{"formula": "TiMn2Te5", "sg": "P2/m", "xc": "ML-r2SCAN", "interband part of Im ε(ω) at a photon energy of 1.5 eV": 13.6}